Machine-learning estimates, not calculations

RbDyO2 (0001) covered by ZnAl2S4 (111); ML-predicted r2SCAN+rVV10; work of separation W_sep 0.8 J/m^2
CsICl2 (01-12) covered by Zr2Ni (110); ML-predicted r2SCAN+rVV10 (remark: this method failed a lab check: work of separation); work of separation W_sep 2.8 J/m^2
P213 CoSi(110) on F-43m YNiSb(110); ML-predicted r2SCAN+rVV10 (remark: this method failed a lab check: work of separation); work of separation W_sep 2.9 J/m^2
CsS (101) covered by Li (110); ML-predicted r2SCAN+rVV10 (remark: this method failed a lab check: work of separation); work of separation W_sep 1.6 J/m^2
tetragonal YSi2 (001) covered by MnIr (101); ML-predicted r2SCAN+rVV10; work of separation W_sep 3.6 J/m^2
BiSe2 (10-1) covered by LaOS (111); ML-predicted r2SCAN+rVV10; work of separation W_sep 0.9 J/m^2
SnF4 (001) covered by Ag (110); ML-predicted r2SCAN+rVV10 (remark: this method failed a lab check: work of separation); work of separation W_sep 0.6 J/m^2
rhombohedral LaAlO3 (01-12) covered by Cu3Au (100); ML-predicted r2SCAN+rVV10 (remark: this method failed a lab check: work of separation); work of separation W_sep 1.3 J/m^2
cubic PbTiO3 (110) covered by Ag (100); ML-predicted r2SCAN+rVV10 (remark: this method failed a lab check: work of separation); work of separation W_sep 0.9 J/m^2
Fddd TiSi2(001) on P63/mmc MnSb(10-11); ML-predicted r2SCAN+rVV10; work of separation W_sep 2.3 J/m^2
P63/mmc Lu(10-10) on Pbam Y4C5(110); ML-predicted r2SCAN+rVV10; work of separation W_sep 2.4 J/m^2
BAsO4 (100) covered by NbSi2 (10-10); ML-predicted r2SCAN+rVV10 (remark: this method failed a lab check: work of separation); work of separation W_sep 1.9 J/m^2
Y5Ge3 (10-10) covered by Au (100); ML-predicted r2SCAN+rVV10; work of separation W_sep 3.3 J/m^2
Cmcm NiB(111) on P63/mmc Co(10-11); ML-predicted r2SCAN+rVV10; work of separation W_sep 4.5 J/m^2
rhombohedral GeTe (11-20) covered by BiSe2 (100); ML-predicted r2SCAN+rVV10; work of separation W_sep 0.9 J/m^2
NbPd3 (001) covered by LaCd (111); ML-predicted r2SCAN+rVV10; work of separation W_sep 2.8 J/m^2